Estimates, from a fitted model

Each compound, then its ML-estimated lowest direct gap [eV]
Cs2AgBiI2.82Br3.18 | 2.25
Co6Ta3GeBTe9 | 0.49
BaErTlSe3 | 2.32
TmCoCuSe3 | 1.06
Ge0.17Sn0.83S | 1.36
BaRbAsS4 | 3.04
TaSnRh | 2.16
C0.85Si0.15O2 | 8.21
Rb2AgBiBr1.21I4.79 | 2.14
Al0.27Ga1.73O3 | 5.35
Sn0.91In0.09S | 1.28
Cs2H4Pd (P42/mnm) | 4.12
Au4Dy3Sb4 | 0.85